According to ML-r²SCAN+rVV10, cubic LuPd(110) on top of cubic ZnS(110) (remark: this method failed a lab check) has an ideal work of separation of 1.63 J m⁻².
At the ML-r²SCAN+rVV10 level, bct In(101) on top of cubic BP(111)A, lattice match 2 (remark: this method failed a lab check) shows an ideal work of separation of 1.87 J m⁻².
At the ML-r²SCAN+rVV10 level, cubic TiW(111) [bcc (111)] on top of PbFCl-type NdSF(001) (remark: this method failed a lab check) shows an ideal work of separation of 1.91 J m⁻².
According to ML-r²SCAN+rVV10, ζ-Fe2N-type W2C(101) on top of hexagonal HfB2(11-20) (remark: this method failed a lab check) has an ideal work of separation of 5.06 J m⁻².
At the ML-r²SCAN+rVV10 level, β-Co(100) on top of SiO2(110) [I-42d] (remark: this method failed a lab check) shows an ideal work of separation of 1.74 J m⁻².
According to ML-r²SCAN+rVV10, orthorhombic PtGeSe(010) on top of cubic Si(110) (remark: this method failed a lab check) has an ideal work of separation of 1.86 J m⁻².
At the ML-r²SCAN+rVV10 level, orthorhombic RuP2(010) on top of monoclinic Ba2ZnO3(010), lattice match 3 (remark: this method failed a lab check) shows an ideal work of separation of 0.45 J m⁻².
At the ML-r²SCAN+rVV10 level, trigonal La2O3(0001) on top of β-Zr2N2S(0001) (remark: this method failed a lab check) shows an ideal work of separation of 1.91 J m⁻².
According to ML-r²SCAN+rVV10, body-centered cubic Na(111) on top of orthorhombic YF3(010) (remark: this method failed a lab check) has an ideal work of separation of 0.30 J m⁻².
At the ML-r²SCAN+rVV10 level, cubic ZnTe(110) on top of monoclinic Pd5B2(11-1) (remark: this method failed a lab check) shows an ideal work of separation of 1.58 J m⁻².
According to ML-r²SCAN+rVV10, F-43m GaP(110) on Amm2 BaTiO3(100), fit 4 (remark: this method failed a lab check) has an ideal work of separation of 0.74 J m⁻².
According to ML-r²SCAN+rVV10, tetragonal YSi2(001) on top of defect chalcopyrite ZnIn2Se4(100) (remark: this method failed a lab check) has an ideal work of separation of 0.81 J m⁻².
According to ML-r²SCAN+rVV10, hexagonal close-packed Os(0001) on top of orthorhombic SrBr2(100) (remark: this method failed a lab check) has an ideal work of separation of 0.61 J m⁻².
At the ML-r²SCAN+rVV10 level, P21/c SrNb2O6(010) on Pm-3m SrZrO3(100), fit 4 (remark: this method failed a lab check) shows an ideal work of separation of 2.08 J m⁻².
According to ML-r²SCAN+rVV10, P42/mnm CrO2(100) on F-43m AlSb(110) (remark: this method failed a lab check) has an ideal work of separation of 2.06 J m⁻².
At the ML-r²SCAN+rVV10 level, tetragonal ZrSiS(001) on top of cubic AlP(110) (remark: this method failed a lab check) shows an ideal work of separation of 0.31 J m⁻².
At the ML-r²SCAN+rVV10 level, cubic CoGa(110) on top of monoclinic Cu2SiSe3(010) (remark: this method failed a lab check) shows an ideal work of separation of 1.53 J m⁻².
According to ML-r²SCAN+rVV10, bct In(101) on top of wurtzite-derived Zn2PN3(100) (remark: this method failed a lab check) has an ideal work of separation of 0.99 J m⁻².
At the ML-r²SCAN+rVV10 level, P-3m1 ZrS2(0001) on Pc Ag2ZnSiS4(010) (remark: this method failed a lab check) shows an ideal work of separation of 0.24 J m⁻².
At the ML-r²SCAN+rVV10 level, Pbca HfO2(010) on I4/mcm Fe2B(101) (remark: this method failed a lab check) shows an ideal work of separation of 2.29 J m⁻².
According to ML-r²SCAN+rVV10, hexagonal Co(10-11) on top of monoclinic V2O5(001) (remark: this method failed a lab check) has an ideal work of separation of 1.74 J m⁻².
According to ML-r²SCAN+rVV10, C2/c CaAl4O7(100) on Fm-3m MgO(100), fit 2 (remark: this method failed a lab check) has an ideal work of separation of 0.88 J m⁻².
At the ML-r²SCAN+rVV10 level, Pnma Sr3SiO(100) on R-3m Bi2Se3(0001) (remark: this method failed a lab check) shows an ideal work of separation of 1.16 J m⁻².
At the ML-r²SCAN+rVV10 level, P21/c LaTaO4(001) on Pnma SrZrO3(001) (remark: this method failed a lab check) shows an ideal work of separation of 1.60 J m⁻².
At the ML-r²SCAN+rVV10 level, P63/mmc Nb4AlC3(0001) on Pmn21 Cu2HgSiS4(110) (remark: this method failed a lab check) shows an ideal work of separation of 2.56 J m⁻².
At the ML-r²SCAN+rVV10 level, cubic ZrRu(110) on top of rhombohedral Sb(0001) (remark: this method failed a lab check) shows an ideal work of separation of 1.94 J m⁻².
According to ML-r²SCAN+rVV10, cubic TiW(111) [bcc (111)] on top of rhombohedral MgPdF6(21-3-2) (remark: this method failed a lab check) has an ideal work of separation of 6.65 J m⁻².
According to ML-r²SCAN+rVV10, monoclinic ZrTe3(001) on top of tetragonal CuAlS2(101) (remark: this method failed a lab check) has an ideal work of separation of 0.31 J m⁻².
At the ML-r²SCAN+rVV10 level, monoclinic AlWO4(20-1) on top of cubic Xe(110) (remark: this method failed a lab check) shows an ideal work of separation of 0.17 J m⁻².
According to ML-r²SCAN+rVV10, tetragonal AgYTe2(100) on top of orthorhombic RuSb2(010) (remark: this method failed a lab check) has an ideal work of separation of 0.83 J m⁻².
At the ML-r²SCAN+rVV10 level, body-centered cubic Mo(110) on top of orthorhombic GeSe(001) (remark: this method failed a lab check) shows an ideal work of separation of 2.47 J m⁻².
According to ML-r²SCAN+rVV10, Cmce Ga(001) on R-3 MgPSe3(0001) (remark: this method failed a lab check) has an ideal work of separation of 0.31 J m⁻².